This document contains no calculations or measurements, only machine-learned estimates of what each named method would give. Some random noise has been added.

For the Cu_i defect immediately neighbouring the H-on-Ge substitution in germanium, the surrogate HSE06 defect binding energy (pair and separate parts all uncharged, positive means bound) is 2.09 eV.
System: the first-neighbour pair formed by one Hf atom in place of a host Si atom and Nb at an interstitial site in SiGe, ordered as zinc blende (the real alloy is random); functional: surrogate HSE06; pair binding energy (neutral charge states, negative if unbound): 1.3 eV.
The surrogate HSE06 data give the neutral-pair binding energy (positive when the pair is more stable than its separate neutral parts) for W at a site normally held by Si and vanadium on the Ge sublattice side by side in SiGe (F-43m) as 2.24 eV.
The binding energy of the added interstitial obtained with surrogate HSE06 for O at an interstitial site added to a single B3V defect in germanium (remark: all defects neutral) is about 2.88 eV.
With exchange and correlation described by surrogate HSE06, the binding energy (neutral pair relative to its separate neutral parts, positive if bound) for substitutional S on the Si site immediately neighbouring one Pt atom in an interstitial position in SiGe (F-43m) is 1.1 eV.
Density functional theory with surrogate HSE06 puts the binding energy of the added interstitial for a single Mn interstitial added to the S3V cluster in Ge (remark: all defects neutral) at 2.17 eV.
Evaluating the binding energy of the added interstitial for the Cr_i defect bound to the Sn2V complex in Si (remark: all defects neutral) with surrogate HSE06 gives 2.3 eV.
The overall cluster binding energy (all species neutral, positive when more stable than the fully separated parts) that surrogate HSE06 assigns to a vacancy with one N and two Bi on neighbouring lattice sites in germanium is about 5.1 eV.
According to surrogate HSE06, the neutral-pair binding energy for the nearest-neighbour configuration of Br occupying one Ge site and a vacant Ge site in SiGe, ordered as zinc blende (the real alloy is random) equals 2.73 eV.
The short answer is that the surrogate HSE06 cluster binding energy (isolated neutral vacancy and dopants minus the neutral cluster) for the dopant-decorated vacancy NSnV in germanium is about 2.16 eV.
When the Ni_Si substitutional defect next to the N_i defect in silicon is treated with surrogate HSE06, the defect binding energy (pair and separate parts all uncharged, positive means bound) is 1.43 eV.
In the surrogate HSE06 description of Si (Fd-3m) with a substitutional Ba atom sitting right next to S at a site normally held by Si, the complex binding energy (sum of the two neutral formation energies minus that of the neutral pair) is 2.95 eV.
Surrogate HSE06 predicts the defect-pair binding energy for a complex of the Cl_i defect and the Mn_Ge substitutional defect at nearest-neighbour separation in germanium (remark: all defects neutral) to be about 0.3 eV.
If surrogate HSE06 is used for Ge (Fd-3m) with substitutional Ca sitting right next to a substitutional Sn atom, the resulting binding energy (separated minus paired, all defects neutral) is 0.5 eV.
The surrogate HSE06 functional places the capture energy (drop in energy on adding one neutral interstitial to the neutral cluster) for interstitial B added to the vacancy-dopant cluster BV in silicon at 6.58 eV.
When an extra Al atom between lattice sites added to the dopant-decorated vacancy C3V in silicon (remark: all defects neutral) is treated with surrogate HSE06, the stepwise interstitial binding energy is 6.22 eV.
